According to ML-DFT-r2SCAN, H₅PdC₄N in P31m (temperature: 300 K) has a phonon thermal conductivity of the isotopically pure crystal of 3.7 W m⁻¹ K⁻¹.
At the ML-DFT-HSE06 level, CuCa₂O₂Br in R3̄m shows a high-frequency dielectric constant ε∞ of 3.53.
According to ML-DFT-r2SCAN, Bi₇SbS₁₂ in P1̄ has a high-frequency dielectric constant ε∞ of 11.2.
At the ML-DD-RSH-CAM level, a Ca_Mg center in ordered Mg₀.₇₅Hg₀.₂₅S in P4̄3m (remark: further charges may be stable) shows an E(+1/0) - E_VBM of 0.67 eV.
According to ML-r2SCAN+rVV10, amorphous Zr57Y34Cu9 oxide (remark: a learned potential made the glass) has a Young's modulus of elasticity of 128 GPa.
At the ML-DFT-HSE06 level, ordered Na₀.₅Li₀.₅ZnH₆Ir in P2₁/c shows a predicted electronic band gap of 4.28 eV.
According to ML-r2SCAN with HSE06 band edges, the interface between RhSn₂ and GaAs(110) (remark: this method failed a lab check) has an n-SBH of 0.73 eV.
At the ML-r2SCAN+rVV10 level, Tl(0001) on RuO2(110) (rutile structure) (remark: this method failed a lab check) shows a reversible work per unit area to separate the interface into two free surfaces of 1.50 J m⁻².
At the ML-DFT-r2SCAN level, AlZrKB₂O₇ in C2/c shows an effective mass (holes) of 4.1 m_e.
At the ML-r2SCAN+rVV10 level, a two-layer Li₃TeO₃(OH) slab (remark: this method failed a lab check) shows an energy per unit area required to separate the layers of 0.290 J m⁻².
According to ML-r2SCAN+rVV10 with HSE06 band edges, a Ti₃Al(0001)/MoSe₂(0001) stack (remark: this method failed a lab check) has an n-SBH of 0.59 eV.
At the ML-DFT-r2SCAN level, GaIr₄Ta₃ in C2/m shows a bare plasma frequency ωpl of 4.56 eV.